# Properties predicted by machine learning

Compound & Symmetry & Method & Magnitude of dh [pC/N] \\
\hline
tetragonal Cu3B3SiSe8 & P-4, no. 81 & ML-r2SCAN meta-GGA & 0.05 \\